Estimates from a network trained on simulations for real and hypothetical materials

With ML-r²SCAN, we obtain for a (001) slab of tetragonal CuAl2AsSe2 (I-4m2) an ionization energy of 5.12 eV. Calculations on the interface of β-Al1.5Ga0.5O3 with β-Al1.25In0.25Ga0.5O3, pseudomorphic on β-In0.25Ga1.75O3(−201) with an ML model of a dielectric-dependent hybrid + SOC (remark: this method failed a lab check) yield a valence-band edge of β-Al1.5Ga0.5O3 above that of β-Al1.25In0.25Ga0.5O3 of -0.18 eV. Calculations on the (210) surface of CaPbO3 (Pnma) with an ML model of the study of adsorption in HSE06 (starting from r²SCAN+rVV10's structures) yield an energy of oxygen adsorption with the Heyd–Scuseria–Ernzerhof (HSE06) functional of 2.88 eV. With ML-r²SCAN, we obtain for a (100) slab of monoclinic BaNbF6 (C2/m) a surface energy of 0.26 J/m². Calculations on the monoclinic VS4(11-1)/cubic Ag2O(110) interface with ML-r²SCAN+rVV10 with HSE06 band edges yield a valence-band edge of VS4 above that of Ag2O of -0.34 eV. With ML-HSE06 + SOC, we obtain for Al0.125Ga0.875As/In0.1875Al0.5625Ga0.25As on GaAs(001) (remark: this method failed a lab check) a conduction-band edge of In0.1875Al0.5625Ga0.25As above that of Al0.125Ga0.875As of 0.21 eV. Calculations on PbTiO3/PbZr0.75Sn0.25O3 on BaSn0.5Ti0.5O3(001) with an ML model of a dielectric-dependent hybrid + SOC (remark: this method failed a lab check) yield a valence-band edge of PbTiO3 above that of PbZr0.75Sn0.25O3 of 0.28 eV. Calculations on cubic La12Ni6Ru (Im-3) with ML-r²SCAN yield a predicted electronic band gap of 0.00 eV. Calculations on substitutional F on the O site in hexagonal Rb3U3Ge2O13 (P-62c) (growth conditions most conducive to defect formation) with ML-r²SCAN with HSE06 band edges (remark: further charges may be stable) yield a formation energy (EF = Eg/2) of 0.54 eV. With ML-HSE06, we obtain for the (001) surface of Na2CaPuSe4 (P2/m) (from the bulk band edges) an ionization energy of 4.01 eV. Calculations on Mo(110) on Hf-ended HfB2(0001) (aluminium diboride structure) with ML-r²SCAN+rVV10 (remark: this method failed a lab check) yield a work of separation of 5.07 J/m². Calculations on a (02-21) slab of rhombohedral SrMgCd2Co4F16 (R-3m) (from the bulk band edges) with ML-r²SCAN+U yield an ionization energy of 6.79 eV. Calculations on the interface of In0.0625Ga0.9375As with Al0.875Ga0.125As0.4375Sb0.5625, pseudomorphic on Ge(110) with ML-HSE06 + SOC (remark: this method failed a lab check) yield a conduction-band edge of Al0.875Ga0.125As0.4375Sb0.5625 above that of In0.0625Ga0.9375As of -0.03 eV. Calculations on a (010) slab of monoclinic CaFe2O4 (C2/c) (from the bulk band edges) with ML-HSE06 yield an ionization energy of 6.55 eV. Calculations on an orthorhombic BaPd(010)/cubic Bi12GeO20(110) Schottky contact with ML-r²SCAN+rVV10 with HSE06 band edges (remark: this method failed a lab check) yield a Schottky barrier to the conduction band of 0.54 eV. Calculations on Be3Fe2Tc3Ir2Rh2 (P4/m) with ML-r²SCAN yield a formation energy from the elements of -0.28 eV per atom. Calculations on triclinic Na4HfZn2CdO7 (P-1) with ML-r²SCAN+rVV10, without spin-orbit coupling, averaged at 300 K, over all directions yield a direction-averaged hole mass of 2.86 m_0. With ML-r²SCAN with HSE06 band edges, we obtain for V on O's site in Ge(SeO3)2 (P21/c) (remark: further charges may be stable) an E(0/−1) - E_VBM of 4.10 eV. With ML-r²SCAN with HSE06 band edges, we obtain for the AuZn–InP(001) interface (remark: this method failed a lab check) a Schottky barrier to the conduction band of 0.49 eV. Calculations on amorphous Mo84Zr16 oxynitride with 77% N with ML-r²SCAN (remark: a learned potential made the glass) yield a static dielectric constant ε0 of 24.0. With ML-r²SCAN+rVV10, we obtain for cubic Ag(100) covered by orthorhombic PdSe2(001) (remark: this method failed a lab check) a work of separation of 1.00 J/m². With ML-r²SCAN+rVV10 with HSE06 band edges, we obtain for 1L BiOCl/ZrC(100) (remark: this method failed a lab check) a Schottky barrier to the conduction band of -0.35 eV. With ML-r²SCAN with HSE06's shift, we obtain for glassy Ge61Te25Si14 (remark: a learned potential made the glass; this method failed a lab check) a predicted Tauc gap energy ET of 0.49 eV. Calculations on monoclinic C9H4N3OSTl (P21/c) (temperature: 300) with ML-r²SCAN yield a mean κ_lat at 300 K with no phonon–isotope scattering (r2SCAN phonon BTE) of 0.75 W/m-K.